At the ML-r2SCAN+SOC level, Au2SrPS4 (I222, No. 23) shows a spin splitting of the valence band of 18.77 meV.
According to ML-r2SCAN meta-GGA, PdRh2Y2 (Immm, No. 71) has a vm of 2.17 km s⁻¹.